ML estimates for real and hypothetical materials (not simulated directly):

When TiCoIrMg [I-4m2] is calculated with ML-r2SCAN, the reflectivity at 650 nm is 55 %.
We ran ML-r2SCAN on TiZn3Ni12Ge3Mo11 [Amm2, orthorhombic] and found that its reflectivity at 650 nm is 61 %.
We ran ML-r2SCAN on Hf3ZnAl2 [P4/mmm] and found that its reflectivity at 650 nm is 53 %.
When Pt15ZnPb4 [P4/mmm, tetragonal] is calculated with ML-r2SCAN, the reflectivity at 650 nm is 63 %.
We ran ML-r2SCAN on NdNi2Ge2 [I4/mmm, tetragonal] and found that its reflectivity at 650 nm is 40 %.
We ran ML-r2SCAN on LaAgCdIn2 [I-4m2] and found that its reflectivity at 650 nm is 53 %.
We ran ML-r2SCAN on Y3Pt3Al2Sn [Amm2, orthorhombic] and found that its reflectivity at 650 nm is 49 %.
We ran ML-r2SCAN on CaAu4GeAl2 [R-3m, rhombohedral] and found that its reflectivity at 650 nm is 67 %.